Surrogate-model predictions

compound & theory & remark & W_sep [J m-2] \\
\hline
BaSnO3(110) covered by Ca3SnO(110) & ML-r2SCAN+rVV10 & - & 1.54 \\
P4/mbm Nb3Si2(110) on Pnma TiSi(001) & ML-r2SCAN+rVV10 & - & 3.83 \\
SrSb2O6(10-12) covered by YMg(100) & ML-r2SCAN+rVV10 & this method failed a lab check: work of separation & 4.11 \\
BeS(110) covered by Cu15Si4(110) & ML-r2SCAN+rVV10 & this method failed a lab check: work of separation & 1.09 \\
Nb3Ge(111) covered by TaO2(100) & ML-r2SCAN+rVV10 & - & 2.12 \\
CaF2(110) covered by VIr3(110) & ML-r2SCAN+rVV10 & this method failed a lab check: work of separation & 1.33 \\
I4/m Zr5Te4(110) on I41/amd ZrSiO4(110) & ML-r2SCAN+rVV10 & this method failed a lab check: work of separation & 0.72 \\
V8N(100) covered by ZrAl3(001) & ML-r2SCAN+rVV10 & - & 4.3 \\
P63mc ZnS(10-10) on Pm-3m KMgF3(100) & ML-r2SCAN+rVV10 & - & 0.46 \\
MoO3(100) covered by ScGe(111) & ML-r2SCAN+rVV10 & this method failed a lab check: work of separation & 1.7 \\
Te(10-10) covered by tetragonal GeO2(100) & ML-r2SCAN+rVV10 & - & 0.33 \\
SrZn2P2(0001) covered by BaBr2(001) & ML-r2SCAN+rVV10 & - & 0.42 \\
P63/mmc V2GaC(0001) on Fd-3m LaRu2(111) & ML-r2SCAN+rVV10 & - & 3.05 \\
Na(110) on IrO2(101) (rutile structure) & ML-r2SCAN+rVV10 & this method has passed no lab check, and failed one on pairs that react & 2.24 \\
SrNb4O6(001) covered by TiRu(110) & ML-r2SCAN+rVV10 & - & 2.21 \\
Te2SO7(010) covered by CaMg2Bi2(10-11) & ML-r2SCAN+rVV10 & - & 0.38 \\
Pmmn TaNi3(010) on Fd-3m LiZn(110) & ML-r2SCAN+rVV10 & - & 3.23 \\
Sr3SiO(100) covered by FeRh(110) & ML-r2SCAN+rVV10 & this method failed a lab check: work of separation & 1.53 \\
TiSb2(110) covered by ZrIr3(111) & ML-r2SCAN+rVV10 & - & 3.57 \\
TiSb2(112) covered by Ti2O(0001) & ML-r2SCAN+rVV10 & - & 3.27 \\
NbAu2(11-20) covered by CoPt(101) & ML-r2SCAN+rVV10 & - & 3.82 \\
P63/mmc Tm(10-10) on P-62m TaN(10-11) & ML-r2SCAN+rVV10 & - & 3.76 \\
Cs2P3(001) covered by TaNi3(010) & ML-r2SCAN+rVV10 & this method failed a lab check: work of separation & 0.55 \\
ferroelectric orthorhombic ZrO2(100) covered by Li(110) & ML-r2SCAN+rVV10 & this method failed a lab check: work of separation & 1.48 \\